Estimated by a model fitted to DFT

surrogate HSE06 run on Hf0.5Zr0.5O2 in hafnia's polar orthorhombic form, with Hf and Zr in alternate (001) planes, nearest-neighbor pair of an extra, interstitial C atom and a Be_Hf substitution finished: complex binding energy, Be_Hf(0) + C_i(+4) → Be_Hf–C_i(+4) = 2.67 eV
estimated HSE06 run on bulk 2H-WS2, Be at a W site paired with Se substituting for S (remark: shallow levels aren't counted) finished: thermodynamic charge transition level (0/-1) from the valence band = 0.33 eV
surrogate HSE06 run on β-Ga2O3, Li atom occupying a Ga site next to interstitial F finished: defect-pair binding energy for Li_Ga(-1) + F_i(0) → Li_Ga–F_i(-1) = 1.43 eV
ML-estimated HSE06 run on quartz-type GeO2, nearest-neighbor pair of a Cl atom at an interstitial site and a N_O substitution finished: binding energy (positive if they attract) (N_O(0) + Cl_i(0) → N_O–Cl_i(0)) = 2.24 eV